Surrogate-model predictions

R-3m Bi(01-12) on Fd-3m MgCu2(110) by ML-estimated r2SCAN+rVV10 => work of separation 1.75 J/m²
Mg(0001) on CaTiO3(001) (orthorhombic perovskite structure) by ML-estimated r2SCAN+rVV10 (remark: this method failed a lab check: a work of adhesion's change between two substrates) => work of separation 0.9 J/m²
C2/m ZnV2O6(001) on R-3c AlF3(01-12) by ML-estimated r2SCAN+rVV10 => work of separation 0.73 J/m²
Sb(01-15) [R-3m]/MgSiN2(010) [Pna21] interface by ML-estimated r2SCAN+rVV10 (remark: this method failed a lab check: work of separation) => work of separation 0.47 J/m²
NaI(110) [Fm-3m]/CdTe(110) [F-43m] interface by ML-estimated r2SCAN+rVV10 => work of separation 0.46 J/m²
Os(0001) in contact with TiB(101) (FeB type) by ML-estimated r2SCAN+rVV10 (remark: this method has passed no lab check, and failed one on pairs that react) => work of separation 4.55 J/m²
Ca(001) in contact with PtSi(210) (MnP type) by ML-estimated r2SCAN+rVV10 (remark: this method has passed no lab check, and failed one on pairs that react) => work of separation 2.58 J/m²
P6/mmm SrAg5(0001) on R-3c Ti2O3(01-12) by ML-estimated r2SCAN+rVV10 => work of separation 1.36 J/m²
Pm-3m TlCl(100) on F-43m LiAlSi(100) by ML-estimated r2SCAN+rVV10 => work of separation 0.74 J/m²
Bi3Se4(0001) [R-3m]/LaH2(111) [Fm-3m] interface by ML-estimated r2SCAN+rVV10 => work of separation 1.94 J/m²
FeAl6(111) [Cmcm]/Al(110) [Fm-3m] interface by ML-estimated r2SCAN+rVV10 => work of separation 1.79 J/m²
PtGe(001) [Pnma]/NdCd(100) [Pm-3m] interface by ML-estimated r2SCAN+rVV10 => work of separation 3.24 J/m²
CaAg(111) [Cmcm]/AlB2(10-12) [P6/mmm] interface by ML-estimated r2SCAN+rVV10 => work of separation 2.07 J/m²
Rh(100) [Fm-3m]/Lu2O3(100) [Ia-3] interface by ML-estimated r2SCAN+rVV10 (remark: this method failed a lab check: work of separation) => work of separation 1.59 J/m²
C2/m Pt3Si(11-1) on Pnnm CuSe2(010) by ML-estimated r2SCAN+rVV10 => work of separation 1.59 J/m²
CdTe(110) [F-43m]/AlGaAs2(112) [P-4m2] [zincblende (110)] interface by ML-estimated r2SCAN+rVV10 => work of separation 0.46 J/m²
P-3m1 PdTe2(0001) on R-3c Fe2O3(01-12) by ML-estimated r2SCAN+rVV10 (remark: this method failed a lab check: work of separation) => work of separation 0.46 J/m²
BaTe(100) [Fm-3m]/MoSe2(0001) [P63/mmc] interface by ML-estimated r2SCAN+rVV10 => work of separation 0.32 J/m²
Sr3V2O8(01-12) [R-3m]/LiBr(100) [Fm-3m] interface by ML-estimated r2SCAN+rVV10 => work of separation 0.66 J/m²
Nb3Sn(110) [Pm-3n]/ZnS(100) [F-43m] interface by ML-estimated r2SCAN+rVV10 (remark: this method failed a lab check: work of separation) => work of separation 2.84 J/m²
R-3m PtCoO2(01-12) on Pmmn Cu3Sn(100) by ML-estimated r2SCAN+rVV10 => work of separation 1.88 J/m²
ZrO2(001) [P42/nmc]/CaSnO3(010) [Pnma] interface by ML-estimated r2SCAN+rVV10 => work of separation 1.84 J/m²
P4/mmm MnAl(001) on R-3 BaSnF6(11-20) by ML-estimated r2SCAN+rVV10 (remark: this method failed a lab check: work of separation) => work of separation 1.4 J/m²
MgCu2(111) [Fd-3m]/Cu2GeTe3(010) [Imm2] interface by ML-estimated r2SCAN+rVV10 => work of separation 1.35 J/m²
ScGe(001) [Cmcm]/SrCaSi(001) [Pnma] interface by ML-estimated r2SCAN+rVV10 (remark: this method failed a lab check: work of separation) => work of separation 1.18 J/m²
YAg(110) [Pm-3m]/Ni3Si(100) [Pm-3m] interface by ML-estimated r2SCAN+rVV10 => work of separation 3.74 J/m²
Mg2Sn(110) [Fm-3m]/BiSe2(100) [C2/m] interface by ML-estimated r2SCAN+rVV10 => work of separation 1.07 J/m²
La(111) [Fm-3m]/PtAl(110) [P213] interface by ML-estimated r2SCAN+rVV10 => work of separation 3.19 J/m²
Zr5Si3(10-10) [P63/mcm]/ScGe2(021) [Cmcm] interface by ML-estimated r2SCAN+rVV10 => work of separation 3.22 J/m²
Mn2Au(103) [I4/mmm]/HoRh(110) [Pm-3m] interface by ML-estimated r2SCAN+rVV10 => work of separation 2.71 J/m²
Fm-3m Pt(111) on P21/c Bi2O3(010) by ML-estimated r2SCAN+rVV10 (remark: this method failed a lab check: work of separation) => work of separation 0.97 J/m²
TaSi2(0001) [P6422]/MgB2(10-11) [P6/mmm] interface by ML-estimated r2SCAN+rVV10 => work of separation 2.92 J/m²